ML estimates

ML-r2SCAN meta-GGA gives largely disordered W3In/amorphous ZrO2, interfacial oxygen 7 nm⁻² (remark: a learned potential made the glass; this method failed a lab check) a gate electrode EWF of 4.49 eV.